These calculated values have been blurred a little, so none is exact

{"compound": "β-Ga2O3", "system": "single Sn atom replacing Ga immediately neighbouring one Al atom in place of a host Ga atom", "method": "approximate HSE06", "binding energy, neutral complex from neutral partners [eV]": 0.35}
{"compound": "wurtzite ZnO", "system": "1NN complex of substitutional Cu on the Zn site with a vacancy left by a missing Zn atom", "method": "approximate HSE06", "binding energy with pair and constituents neutral [eV]": 0.32}
{"compound": "antiferrodistortive SrTiO3", "system": "Al on Ti's site next to a vacancy of Sr", "method": "approximate HSE06", "remark": "sensitive to the host's soft mode; the perfect host can distort, which the reference lacks; the host may rearrange around Al_Ti–v_Sr(0); the host may rearrange around v_Sr(0)", "neutral binding energy [eV]": 0.75}
{"compound": "diamond cubic Si", "space_group": "Fd-3m", "system": "complex of B replacing a Si atom and B on the Si site", "method": "approximate HSE06", "binding energy (attraction positive) for B_Si(-1) + B_Si(-1) → B_Si–B_Si(-2) [eV]": -1.19}
{"compound": "4H-SiC", "system": "one P atom in place of a host C atom as a nearest neighbour of one S atom in place of a host C atom", "method": "approximate HSE06", "binding energy evaluated at mid-gap [eV]": -0.93}
{"compound": "monoclinic HfO2", "system": "S_O-Ti_Hf complex", "method": "approximate HSE06", "binding energy associated with S_O(0) + Ti_Hf(-2) → S_O–Ti_Hf(-2) [eV]": 0.59}
{"compound": "rock-salt MgO", "system": "Al on Mg's site next to Li on Mg's site", "method": "approximate HSE06", "binding energy (positive if they attract) (between neutral defects) [eV]": 6.32}
{"compound": "HfZrO4", "space_group": "Pc", "system": "Ga on Hf's site next to Ti on Hf's site, an ordered alloy", "method": "approximate HSE06", "complex binding energy for total charge -3 [eV]": -0.07}